Task: estimate the ML-r2SCAN meta-GGA result for tetragonal CdPt6Rh in P4/mmm.
Answer: incompressibility 236 GPa